{"compound": "RhSbTe", "space_group": "P213", "method": "ML-DD-r2SCANH with spin-orbit coupling", "excess of the least direct gap over the band gap by DD-r2SCANH [eV]": 0.259}
{"compound": "Ca2La8Tm4CS13", "space_group": "I4mm", "method": "ML-r²SCAN", "interband ε2 (3 eV)": 1.95}
{"compound": "YMgCoB6O13", "space_group": "No. 12", "method": "ML-r2SCAN+rVV10", "Young's modulus [GPa]": 230}
{"compound": "lithium orthotantalate (001)/silicon(100) stack, coincidence cell 2", "method": "ML-r2SCAN+rVV10 with HSE06 band edges", "conduction offset (film less substrate) [eV]": 1.01}